Surrogate-model predictions

bixbyite In2O3, Na on In's site next to Sr on In's site by surrogate HSE06 → binding energy (positive if they attract) (Fermi level at mid-gap) 0.04 eV
wurtzite AlN (space group P63mc), In in place of one Al atom paired with a K_i interstitial by ML-HSE06 → binding energy (positive if they attract) (In_Al(0) + K_i(+1) → In_Al–K_i(+1)) 0.07 eV